ML-r2SCAN with HSE06 band edges predicts that Mn replacing Y in monoclinic YMo$_{2}$SbO$_{9}$ (space group #15) (at the chemical potential limit most favorable to the defect) (remark: further charges may be stable) has a formation energy (EF = Eg/2) of 1.15 eV. ML-r2SCAN with HSE06 band edges gives F on Mg's site in PbMgF6 (space group R-3) (in the growth that favours it most) (remark: further charges may be stable) a formation energy (EF = Eg/2) of 3.09 eV. ML-r2SCAN+rVV10 with HSE06 band edges gives V(Te) in YSnAuTeSe2 (space group Cmcm, No. 63) (growth conditions most conducive to defect formation) (remark: further charges may be stable) a formation energy (EF = Eg/2) of 1.58 eV. ML-r2SCAN with HSE06 band edges gives Li(Be) in CdBeS2 (space group Pna21, No. 33) (growth conditions most conducive to defect formation) (remark: further charges may be stable) a formation energy (EF = Eg/2) of 0.07 eV. ML-r2SCAN with HSE06 band edges predicts that interstitial Ru in Bi2O3 (space group P21/c) (in the growth that favours it most) (remark: further charges may be stable) has a formation energy (EF = Eg/2) of 2.81 eV. ML-r2SCAN with HSE06 band edges gives Tb on Sr's site in BaSr3O4 (space group Cmmm) (in the growth that favours it most) (remark: further charges may be stable) a formation energy (EF = Eg/2) of -1.57 eV. ML-r2SCAN+rVV10 with HSE06 band edges predicts that Te(S) in ordered MgTe0.2S0.8 (space group I-4m2, No. 119) (growth conditions most conducive to defect formation) (remark: further charges may be stable) has a formation energy (EF = Eg/2) of 0.08 eV. ML-r2SCAN+rVV10 with HSE06 band edges predicts that W(Sb) in CdGaSbSe (space group R3m, No. 160) (growth conditions most conducive to defect formation) (remark: further charges may be stable) has a formation energy (EF = Eg/2) of 3.33 eV.